Rough figures, taken from calculations and perturbed at random.

For a system consisting of germanium sitting on aluminum or gallium sites where the AlAs layer meets the underlying GaAs(001) (0.78×10¹⁴/cm²), the approximate DFT (r2SCAN) segregation energy (from the interior of AlAs) is -0.03 eV.
For a film of crystalline MoW on ZrO2, interfacial oxygen 2 nm⁻² (remark: a learned potential made the glass; doubtful), the hole barrier at the approximate r²SCAN with HSE06 band edges level of theory is 3.77 eV.
In approximate hybrid DFT (HSE06), the migration barrier (along [1 0 0]) associated with Zn interstitial migration in ordered ferroelectric hafnium zirconate (neutral) is 2.2 eV.
According to approximate r²SCAN+rVV10 with HSE06 band edges, the electron barrier for P63/mmc Os(0001) on Pnma ScAlO3(100) (remark: this method failed a lab check: a barrier's change between two metals on one substrate) equals about 3.14 eV.
Result for Sn on Zn's site next to Sn on Zn's site in wurtzite ZnO (P63mc) (remark: Sn_Zn–Sn_Zn(+4) may not be converged), approximate hybrid DFT (HSE06) level, binding energy (positive if they attract) (Fermi level at the valence band's top): -1.5 eV.
In the approximate r²SCAN+rVV10 description of 1L PdS2 on a 1T-TaSe2 electrode, the unrelaxed work of separation is about 0.37 J/m².
In this work, the transition level above valence band (-2/-3) for a complex of a Si dopant on a B site and a B monovacancy in h-boron nitride (P63/mmc) (remark: Si_B–v_B(-3) may not be converged) at the approximate PBE0 level is about 5.9 eV.
Based on approximate hybrid DFT (HSE06), the transition level above valence band (+1/0) for a complex of a C dopant on an Al site and a Cl dopant on an O site in alpha-aluminum(III) oxide (R-3c) (remark: C_Al–Cl_O can rearrange into a lower defect) is estimated at about 4.5 eV.
Applied to the GaP/Si(001) interface containing H interstitials (1.69×10¹⁴/cm²), approximate DFT (r2SCAN) gives the segregation energy (from the interior of GaP) as -0.43 eV.
For a complex of a Hf dopant on an Al site and a La dopant on an Al site in α-aluminum(III) oxide (R-3c) (remark: Hf_Al–La_Al(+3) may not be converged), we find the approximate PBE0 transition level above valence band (+3/+2) to be 0.26 eV.
Method: approximate hybrid DFT (HSE06); property: metastable transition level below conduction band (+1/0); structure: a complex of a Ca dopant on a La site and a N dopant on an O site in rhombohedral lanthanum aluminium oxide (R-3c) (remark: the host may rearrange around Ca_La–N_O(+1); the host may rearrange around Ca_La–N_O(0)); value: about 2.25 eV.
[approximate DFT (r2SCAN)] The segregation energy at the deepest site for the Co host with Bi solute at T = 850 K is -1.7 eV.
